Surrogate-model predictions

[ML-HSE06] diamond (C), Be on C's site next to In on C's site (remark: shallow levels aren't counted): 0/-1 charge-state transition energy above the VBM = 2.3 eV
[ML-HSE06] wurtzite GaN (P63mc), complex of a Cl atom at an interstitial site and interstitial N (remark: shallow levels aren't counted): transition level above valence band (+2/+1) = 1.14 eV
[estimated HSE06] 2H-WS2 (P63/mmc), nearest-neighbor pair of the S vacancy and substitutional Re on the W sublattice: binding energy (positive if they attract) (Re_W(0) + v_S(-1) → Re_W–v_S(-1)) = 0.91 eV
[estimated HSE06] cuprite Cu2O, Ni_Cu substitutional defect and the Si-on-Cu substitution on neighbouring sites: binding energy (attraction positive) for Ni_Cu(0) + Si_Cu(+1) → Ni_Cu–Si_Cu(+1) = 0.12 eV
[ML-HSE06] rutile SnO2 (P42/mnm), complex of Cu in place of one Sn atom and Ga on the Sn site (remark: shallow levels aren't counted): location of ε(0/-1) above the valence band edge = 1.08 eV
[ML-predicted HSE06] hafnon, HfSiO4, first-neighbour pair formed by Mo occupying one Hf site and B occupying one Hf site: pair binding energy at total charge 0 = 0.68 eV
[ML-HSE06] CaF2 (Fm-3m), migration of interstitial In, fluorite-type, charge +1: migration barrier = 1.11 eV
[ML-HSE06] bulk hexagonal BN, substitutional Li on the B sublattice next to Sc in place of one B atom: charge-neutral pair binding energy = 1.66 eV
[ML-r2SCAN] TaC (Fm-3m), H_C + V_C complex, rock-salt: diffusion barrier = 2.24 eV
[surrogate HSE06] α-quartz SiO2 (P3221), aluminum substituting for silicon paired with a missing silicon atom (remark: shallow levels aren't counted): -2/-3 thermodynamic level (from VBM) = 5.5 eV
[ML-estimated HSE06] m-HfO2, one Re atom in place of a host Hf atom and Ni at an interstitial site on neighbouring sites: binding energy when E_F lies at the conduction band's bottom = 0.78 eV
[surrogate HSE] AlN (aluminum nitride), interstitial vanadium atom complexed with a silicon dopant on an aluminum site: pair binding energy (Si_Al[+] + vanadium_i[2+] -> (Si_Al-vanadium_i)[3+], isolated defects minus complex) = -1.08 eV
[estimated HSE06] monoclinic ZrO2, V_Zr-K_i pair: energy released by the reaction v_Zr(-4) + K_i(+1) → v_Zr–K_i(-3) = 2.84 eV
[surrogate HSE06] 3C-SiC (F-43m), S_C substitution beside substitutional Cl on the C sublattice (remark: shallow levels aren't counted): thermodynamic charge transition level (+4/+3) from the valence band = 0.72 eV
[ML-HSE06] BeO (P63mc), carbon migration by the vacancy mechanism, wurtzite, on O's site, paired with a vacancy of O, charge +2: migration barrier = 2.78 eV
[ML-estimated HSE06] zinc-blende GaAs, W on Ga's site next to interstitial Na (remark: shallow levels aren't counted): ε(+3/+2) above the valence band maximum = 0.04 eV